Surrogate-model predictions

| formula | case | method | remark | result |
|---|---|---|---|---|
| crystalline InGaZnO4, with Ga and Zn ordered in rows | Be in place of one Ga atom next to a Fe_i interstitial | ML-HSE06 | shallow levels aren't counted | transition level above valence band (+2/+1) 1.36 eV |
| bulk hexagonal BN | Hf_B-Ta_B complex | estimated HSE06 | shallow levels aren't counted | +3/+2 level relative to the VBM 1.33 eV |
| β-Ga2O3 | Cd_Ga-Ti_Ga complex | ML-HSE06 | - | pair binding energy for a Fermi level at mid-gap 0.62 eV |
| ZB InP | Nb on In's site next to Se on P's site | ML-estimated HSE06 | - | binding energy of the pair in charge state +1 0.31 eV |